ErSiF$_7$ [#4] / ML-r2SCAN with spin–orbit coupling / valence-band spin splitting 1.82 meV
Ti$_3$Ni$_3$Li$_4$Sb$_2$O$_{16}$ [#1] / ML-r2SCAN+U shifted to the HSE06 gap / 589 nm refractive index 2.08
Cs3Li2SiP3 [C2/m] / ML-optB86b-vdW / volume per atom 27.0 A^3/atom
Co$_3$Sr$_4$O$_{10}$ [#139] / ML-r2SCAN+U / theoretical density 5.67 g/cc
Pu$_2$NiBaN$_4$ [#63] / ML-DFT-r2SCAN / highest plasma frequency ω$_p$ in any direction 1.49 eV
Sr12MoW3C3N9 [Amm2] / ML-DFT-r2SCAN / stiffness matrix element C$_{66}$ 36.0 GPa
hafnium lead carbide MAX phase / ML-DFT-r2SCAN / σ$_{abs}$/V for a small spherical nanoparticle in water at λ = 700–1350 nm 6.30 μm²/μm³
InCdSbTe [#160], nitrogen substituting for tellurium (N$_{\mathrm{Te}}$), in the growth that favours it most / ML-r2SCAN+rVV10 with HSE06 band edges (remark: further charges may be stable) / defect formation energy at the valence band maximum (q = 0) 2.79 eV